ML estimates for possibly hypothetical materials (not simulated directly).

UInAgBr6 (Pm) | ML-HSE06 | predicted band gap: 2.10 eV